Estimates, from a fitted model

# ML-estimated electron work function [eV]; ML-estimated volume per atom V₀ [Å³]
rhombohedral PtSrO2 (R-3m) 3.93 14.81
Ba2Ag9S3I7 4.74 29.3
hexagonal Zn1.32Pb0.68B2 (P63mc) 4.29 13.01
Ge0.71Sn0.29 4.63 25.7
Nb5S8 5.09 17.81
Os0.75C0.25 5.26 11.98
tetragonal CsCuTeF (P4/nmm) 3.40 27.3
SnH6NO3F 4.96 8.92
CeRbCl 1.85 37.6
ordered Al0.375In0.625Sb0.5As0.5 4.69 28.6
LaAu6 4.47 19.54
Nb3H 4.11 14.25
cubic Rh0.8Pd0.2 (Fm-3m) 5.18 13.95
Y3Te3Cl2F9 5.25 19.91
GaTe3 4.94 31.7
CeNiP 3.15 18.38